Provenance: each value below was estimated by a machine-learned model emulating the named method, and none was calculated or measured. Some random noise has been added.

Applied to a Ni_i-Ti_La pair in hexagonal lanthanum oxide, ML-estimated DFT-HSE06 gives the E_bind for neutral pair from neutral constituents (positive means attraction) as 1.2 eV.
Checked the ML-estimated DFT-HSE06 binding energy Eb (neutral pair from neutral constituents, isolated defects minus complex) for the Hf–Ge complex (Hf(Ga)–Ge(Ga)) in beta-gallium sesquioxide (C2/m, no. 12) and got about 0.0 eV.
For the E_bind (neutral defects, positive if bound) of H on O's site next to La on In's site in InGaZnO4 (P2/m, an ordered alloy), ML-estimated DFT-HSE06 yields 0.12 eV.
For a system consisting of a complex of platinum at an interstitial site and a vacant oxygen site in C-type scandium oxide, the ML-estimated DFT-HSE06 Eb for neutral pair from neutral constituents (positive if bound) is 3.8 eV.
The value we adopt for the ML-estimated DFT-HSE06 Eb for neutral defects (positive if bound) of a Ni interstitial defect paired with Fe at the Si position (Ni_i–Fe_Si) in zincblende Si0.5Ge0.5 (ordered arrangement of the alloy atoms) is 1.5 eV.
For Be on Ge's site next to Cr on Ge's site in zinc-blende SiGe (F-43m, an ordered alloy), we find the ML-estimated DFT-HSE06 pair binding energy (positive = bound) for neutral defects to be about 0.60 eV.
Density functional theory with ML-estimated DFT-r2SCAN puts the interfacial dopant segregation energy for boron substituting for Ge in the interfacial region of Sc/Ge(110) (remark: an idealized interface) at -0.6 eV.
For the binding energy of the complex (neutral defects, energy cost of separating the pair) for a pair made of a Hf interstitial defect and a vanadium interstitial defect in MgO, the ML-estimated DFT-HSE06 value is 4.50 eV.
For the complex formed when a single gold interstitial joins the Ga2V complex in diamond-cubic germanium, ML-estimated DFT-HSE06 gives the capture energy (drop in energy on adding one neutral interstitial to the neutral cluster) as about 4.5 eV.
Note that the ML-estimated DFT-HSE06 binding energy Eb (neutral defects, positive = bound) for a pair made of a Sc substitutional on In and N in an interstitial position (Sc_In–N_i) in ZB InP is 1.6 eV.
Q: What is the ML-estimated DFT-r2SCAN interfacial work of separation (both surfaces relaxed, impurity retained by the one that binds it more strongly) for the In(101)-on-SrMoO3(110) (cubic perovskite structure) interface carrying a sheet density of 7.2e14 carbon atoms per cm² (remark: not checked against measurements)? A: 0.5 J/m2.
When an Au–Ru defect pair (Au_Ge–Ru_Ge) in quartz-type germania is treated with ML-estimated DFT-HSE06, the binding energy E_b (positive = bound) for neutral pair from neutral constituents is 2.6 eV.
For interstitial sodium placed at the YNi (relaxed from COD 2106095)-on-Si(100) interface (remark: an idealized interface), ML-estimated DFT-r2SCAN gives the segregation energy per atom (most stable interface position minus a position inside the semiconductor) as -1.26 eV.
In the ML-estimated DFT-r2SCAN description of Yb on Si(100) with the Au_i defect at the interface (remark: an idealized interface), the segregation energy (minimum dopant energy over interface sites minus its energy within the semiconductor) is -4.2 eV.
Q: What is the ML-estimated DFT-HSE06 neutral-interstitial binding energy for the complex formed when the Cl_i defect joins the dopant-decorated vacancy SeV in diamond cubic Si? A: 3.75 eV.
ML-estimated DFT-HSE06 predicts the neutral-interstitial binding energy for a monovacancy with two Sb substituted in its first shell in Si-I with an interstitial zirconium atom attached to be 2.13 eV.
